CaBiO(CO3)F [C2/m, monoclinic]; ML-DFT-HSE06; estimated band gap 4.40 eV
Ca2HfIr2 [I4/mmm]; ML-DFT-r2SCAN; shear modulus 31.8 GPa
VPd9Cu2 [P4/mmm, tetragonal]; ML-DFT-r2SCAN; estimated band gap 0.00 eV
Au(111)/monolayer WSi2N4 junction; ML-r2SCAN+rVV10; unrelaxed work of separation 0.49 J/m²
TaV8Si3Se17 [Fmm2, orthorhombic]; ML-DFT-r2SCAN; shear modulus 44.9 GPa
C15 ZrIr2, Ir–Zr antisite pair, charge: 0; ML-DFT-r2SCAN; energy to exchange two nearby atoms 2.58 eV
MnRh2TeO8 [P2/m, monoclinic], neutral vacancy on the O sublattice, O-rich; ML-r2SCAN+U; formation energy 2.19 eV
ScPd on 6H-SiC(000-1); ML-r2SCAN with HSE06 band edges (remark: this method failed a lab check); electron barrier 1.51 eV
Mg3WO6 [Pa-3, cubic], (100) face, from the bulk band edges; ML-DFT-r2SCAN; ionization energy 6.52 eV
ThZr5C2N4 [P21/m, monoclinic], (012) face; ML-DFT-r2SCAN; surface energy 1.44 J/m2
NaPtBiO4 [Pnma, orthorhombic]; ML-DD-RSH-CAM with spin-orbit coupling; estimated band gap 2.55 eV
PtSnF6 [C2/m, monoclinic], (131) face; ML-DFT-r2SCAN; ionization energy 7.49 eV
AgVO3 (silver vanadium trioxide) [Pnma, orthorhombic], interstitial O, in the growth that favours it most; ML-r2SCAN with HSE06 band edges (remark: further charges may be stable); formation energy with Fermi level in mid gap 2.02 eV
a-As0.47Te0.35Ga0.1Se0.08; an ML model of a learned potential; density 5.08 g/cm³
Mn3As2PO12 [P21, monoclinic]; ML-DFT-HSE06; estimated band gap 2.64 eV
Na4In3AsS8 [R-3m, rhombohedral]; ML-DFT-r2SCAN (remark: without LO-TO splitting); highest zone-center phonon frequency 300 cm-1
RhSbS [P213, cubic]; ML-r2SCAN+rVV10; shear modulus 86 GPa
Sc (scandium) [P63/mmc, hexagonal], ruthenium dissolved at low concentration; ML-DFT-r2SCAN; heat of solution from its element -0.34 eV
a-Si0.55La0.37Ge0.08O1.81; ML-r2SCAN+rVV10 (remark: a learned potential made the glass); Young's modulus 72 GPa
Ta(110) on LaPO4(010) (monazite structure); ML-r2SCAN+rVV10 with HSE06 band edges; electron barrier 2.89 eV
ScPO4 (scandium orthophosphate) [Cmcm, orthorhombic], S-for-P substitution; ML-r2SCAN with HSE06 band edges (remark: further charges may be stable); transition level above valence band (+1/0) 4.62 eV
Cu2Be2GeO5 [P1, triclinic]; ML-DFT-r2SCAN; shear modulus 63 GPa
La0.5Y0.5Al0.75In0.25O3/Sr0.5Pb0.5Hf0.5Ge0.5O3 heterojunction (substrate: GdScO3(001)); an ML model of a dielectric-dependent hybrid + spin-orbit coupling (remark: this method failed a lab check); hole barrier from the first layer into the second -0.83 eV
La5In2Cu5Pd3Au5 [F-43m, cubic]; ML-DFT-r2SCAN; formation energy -0.59 eV/atom
Al3Ru/ZrO2; ML-DFT-r2SCAN (remark: a learned potential made the glass; this method failed a lab check); effective work function 3.63 eV
Sc5Si3 [I4/mcm], (102) surface; an ML model of the study of adsorption in HSE06 (starting from r2SCAN's structures); adsorption energy of C by HSE06 0.95 eV
Sr3CdTa2O9 [P-3m1, trigonal], at 300 K; ML-DFT-r2SCAN; isotopically pure lattice thermal conductivity 2.01 W/(m K)
Ca4LaAl6ZnPt9 [P6/mmm]; ML-DFT-r2SCAN; bulk modulus 111 GPa
tetragonal ZrO2(001) covered by tetragonal AgAlSe2(110); ML-r2SCAN+rVV10 (remark: this method failed a lab check); work of separation 0.91 J/m²
a-Si0.39Al0.35Zr0.26O1.82; ML-r2SCAN+rVV10 (remark: a learned potential made the glass); density 3.38 g/cm³
Ba2ScF7 [P21/c, monoclinic], Sc–Ba antisite pair, charge: 0; ML-DFT-r2SCAN; energy to exchange two nearby atoms 2.48 eV
a-SiO2/a-HfO2 heterostructure with a ternary oxide interlayer of 75 cation% Ba and 25 cation% Cs; ML-DFT-r2SCAN (remark: a learned potential made the glass; this method failed a lab check; the HfO2 is largely crystalline); threshold shift -1.566 V